Properties predicted by machine learning:

amorphous SiO2/HfO2 interface modified by an oxide layer of 50 at.% Ba and 50 at.% Th on a cation basis; ML-DFT (r2SCAN) (remark: a learned potential made the glass; this method failed a lab check; the HfO2 is largely crystalline); threshold shift -0.938 V
amorphous SiO2/HfO2 interface modified by an oxide layer of 75 at.% Be and 25 at.% Nb on a cation basis; ML-DFT (r2SCAN) (remark: a learned potential made the glass; this method failed a lab check; the HfO2 is largely crystalline); threshold shift 0.086 V
amorphous SiO2/HfO2 interface modified by an oxide layer of 75 at.% Th and 25 at.% Ta on a cation basis; ML-DFT (r2SCAN) (remark: a learned potential made the glass; this method failed a lab check; the HfO2 is largely crystalline); threshold shift -0.331 V
amorphous SiO2/HfO2 stack with an oxide layer whose cations are 50% europium and 50% lutetium at a combined areal density of 3.6×10¹⁴ cm⁻²; ML-DFT (r2SCAN) (remark: a learned potential made the glass; this method failed a lab check; the HfO2 is largely crystalline); threshold shift -0.353 V
amorphous SiO2/HfO2 interface modified by an oxide layer of 75 at.% Al and 25 at.% Li on a cation basis; ML-DFT (r2SCAN) (remark: a learned potential made the glass; this method failed a lab check; the HfO2 is largely crystalline); threshold shift -0.293 V
amorphous SiO2/HfO2 interface modified by an oxide layer of 75 at.% Rb and 25 at.% Dy on a cation basis; ML-DFT (r2SCAN) (remark: a learned potential made the glass; this method failed a lab check; the HfO2 is largely crystalline); threshold shift -1.717 V
amorphous SiO2/HfO2 with an oxide layer of 50% Sc and 50% La; ML-DFT (r2SCAN) (remark: a learned potential made the glass; this method failed a lab check; the HfO2 is largely crystalline); threshold shift -0.414 V
amorphous SiO2/HfO2 with an oxide layer of 75% Zr and 25% Sc; ML-DFT (r2SCAN) (remark: a learned potential made the glass; this method failed a lab check; the HfO2 is largely crystalline); threshold shift -0.087 V
a-SiO2/a-HfO2 (Ti oxide layer, 3.6×10¹⁴ cations cm⁻²); ML-DFT (r2SCAN) (remark: a learned potential made the glass; this method failed a lab check; the HfO2 is largely crystalline); threshold shift -0.090 V
amorphous SiO2/HfO2 with an oxide layer of 50% Ga and 50% Mo; ML-DFT (r2SCAN) (remark: a learned potential made the glass; this method failed a lab check; the HfO2 is largely crystalline); threshold shift -0.018 V
amorphous SiO2/HfO2 interface modified by an oxide layer of 75 at.% Dy and 25 at.% Ta on a cation basis; ML-DFT (r2SCAN) (remark: a learned potential made the glass; this method failed a lab check; the HfO2 is largely crystalline); threshold shift -0.268 V
amorphous SiO2/HfO2 interface modified by an oxide layer of 50 at.% B and 50 at.% Sn on a cation basis; ML-DFT (r2SCAN) (remark: a learned potential made the glass; this method failed a lab check; the HfO2 is largely crystalline); threshold shift -0.084 V
amorphous SiO2/HfO2 interface modified by an oxide layer of 50 at.% Ga and 50 at.% Ti on a cation basis; ML-DFT (r2SCAN) (remark: a learned potential made the glass; this method failed a lab check; the HfO2 is largely crystalline); threshold shift 0.046 V
amorphous SiO2/HfO2 interface modified by an oxide layer of 75 at.% Nb and 25 at.% La on a cation basis; ML-DFT (r2SCAN) (remark: a learned potential made the glass; this method failed a lab check; the HfO2 is largely crystalline); threshold shift -0.280 V
amorphous SiO2/HfO2 with an oxide layer of 75% Ta and 25% Sc; ML-DFT (r2SCAN) (remark: a learned potential made the glass; this method failed a lab check; the HfO2 is largely crystalline); threshold shift -0.119 V
amorphous SiO2/HfO2 with an oxide layer of 75% Dy and 25% Tc; ML-DFT (r2SCAN) (remark: a learned potential made the glass; this method failed a lab check; the HfO2 is largely crystalline); threshold shift -0.334 V
amorphous SiO2/HfO2 interface modified by an oxide layer of 75 at.% Th and 25 at.% Ga on a cation basis; ML-DFT (r2SCAN) (remark: a learned potential made the glass; this method failed a lab check; the HfO2 is largely crystalline); threshold shift -0.291 V
amorphous SiO2/HfO2 interface modified by an oxide layer of 50 at.% Cs and 50 at.% Sr on a cation basis; ML-DFT (r2SCAN) (remark: a learned potential made the glass; this method failed a lab check; the HfO2 is largely crystalline); threshold shift -1.793 V
amorphous SiO2/HfO2 interface modified by an oxide layer of 75 at.% Pm and 25 at.% Yb on a cation basis; ML-DFT (r2SCAN) (remark: a learned potential made the glass; this method failed a lab check; the HfO2 is largely crystalline); threshold shift -0.486 V
amorphous SiO2/HfO2 with an oxide layer of 75% Lu and 25% B; ML-DFT (r2SCAN) (remark: a learned potential made the glass; this method failed a lab check; the HfO2 is largely crystalline); threshold shift -0.204 V
amorphous SiO2/HfO2 with an oxide layer of 75% Al and 25% Pb; ML-DFT (r2SCAN) (remark: a learned potential made the glass; this method failed a lab check; the HfO2 is largely crystalline); threshold shift -0.209 V
amorphous SiO2/HfO2 interface modified by an oxide layer of 75 at.% Pa and 25 at.% Ag on a cation basis; ML-DFT (r2SCAN) (remark: a learned potential made the glass; this method failed a lab check; the HfO2 is largely crystalline); threshold shift -0.410 V
amorphous SiO2/HfO2 interface modified by an oxide layer of 75 at.% Y and 25 at.% In on a cation basis; ML-DFT (r2SCAN) (remark: a learned potential made the glass; this method failed a lab check; the HfO2 is largely crystalline); threshold shift -0.330 V